Machine-learning estimates, not calculations

Calculations on As on O's site next to Mg on In's site in bixbyite In2O3 (Ia-3) with estimated HSE06 hybrid DFT yield a complex binding energy for Fermi level at the host's own trapped hole's level (positive means attraction) of 2.19 eV. With surrogate HSE06 hybrid DFT, we obtain for H$_{\mathrm{i}}$-Ga$_{\mathrm{O}}$ in α-quartz SiO$_{2}$ a complex binding energy for neutral defects (positive means attraction) of 4.53 eV. Calculations on Lu on B's site next to interstitial K in h-BN (P63/mmc) with surrogate HSE06 hybrid DFT yield a complex binding energy for (Lu$_{\mathrm{B}}$–K$_{\mathrm{i}}$)[2+] formed from Lu$_{\mathrm{B}}$[1+] + K$_{\mathrm{i}}$[1+] (positive means attraction) of 0.19 eV. Calculations on Zr$_{\mathrm{In}}$-Li$_{\mathrm{Ga}}$ in InGaZnO$_{4}$ (No. 10) (an ordered alloy) with surrogate HSE06 hybrid DFT yield a complex binding energy for (Li$_{\mathrm{Ga}}$–Zr$_{\mathrm{In}}$)[1-] formed from Li$_{\mathrm{Ga}}$[2-] + Zr$_{\mathrm{In}}$[1+] (positive means attraction) of 0.81 eV. With ML-HSE06 hybrid DFT, we obtain for N$_{\mathrm{Se}}$-Br$_{\mathrm{Se}}$ in 2H-WSe$_{2}$ a complex binding energy for neutral defects (positive means attraction) of 1.63 eV. With estimated HSE06 hybrid DFT, we obtain for F$_{\mathrm{i}}$-Sb$_{\mathrm{Ga}}$ in monoclinic Ga$_{2}$O$_{3}$ a complex binding energy for E$_{F}$ = E$_{v}$ + E$_{g}$/2 (positive means attraction) of 1.07 eV. Calculations on Mn$_{\mathrm{i}}$-Al$_{\mathrm{Cd}}$ in cubic CdTe with ML-predicted HSE06 hybrid DFT yield a complex binding energy for n-type limit, E$_{F}$ = E$_{c}$ (positive means attraction) of 0.13 eV. Calculations on O$_{\mathrm{i}}$-Cu$_{\mathrm{i}}$ in Ge-I with estimated HSE06 hybrid DFT yield a complex binding energy for (Cu$_{\mathrm{i}}$–O$_{\mathrm{i}}$)[1+] formed from Cu$_{\mathrm{i}}$[1+] + O$_{\mathrm{i}}$[0] (positive means attraction) of 0.25 eV. With estimated HSE06 hybrid DFT, we obtain for O$_{\mathrm{S}}$-C$_{\mathrm{Mo}}$ in 2H-MoS$_{2}$ (No. 194) a complex binding energy for (C$_{\mathrm{Mo}}$–O$_{\mathrm{S}}$)[1-] formed from C$_{\mathrm{Mo}}$[1-] + O$_{\mathrm{S}}$[0] (positive means attraction) of 0.27 eV. Calculations on F$_{\mathrm{P}}$-Be$_{\mathrm{Ga}}$ in zinc-blende GaP (No. 216) with ML-HSE06 hybrid DFT yield a complex binding energy for neutral defects (positive means attraction) of 2.05 eV. With estimated HSE06 hybrid DFT, we obtain for Na$_{\mathrm{Ga}}$-As$_{\mathrm{Ga}}$ in zinc-blende GaAs (No. 216) a complex binding energy for (As$_{\mathrm{Ga}}$–Na$_{\mathrm{Ga}}$)[2-] formed from As$_{\mathrm{Ga}}$[0] + Na$_{\mathrm{Ga}}$[2-] (positive means attraction) of 0.24 eV. Calculations on Ti$_{\mathrm{Ga}}$-S$_{\mathrm{As}}$ in CuAu-I ordered InGaAs$_{2}$ (No. 115) (an ordered alloy) with ML-predicted HSE06 hybrid DFT yield a complex binding energy for neutral defects (positive means attraction) of -0.11 eV.